Within ML-HSE06 with spin–orbit coupling, the junction between In0.1875Al0.375Ga0.4375As and GaAs, strained to InP (110) (remark: this method failed a lab check) is found to have a hole barrier from the first layer into the second of -0.2 eV. Within ML-r2SCAN+rVV10, LiSrSnCl5 (No. 10) is found to have a shear modulus of 9 GPa. The (023) surface of Al4CoC2 (Cmcm) was studied in ML-DFT (r2SCAN), where its surface energy equals 1.7 J/m². Within ML-r2SCAN+rVV10, P42/n Hf3Ge(100) on Pnma LaYO3(110) (remark: this method failed a lab check) is found to have a work of separation of 2.3 J/m².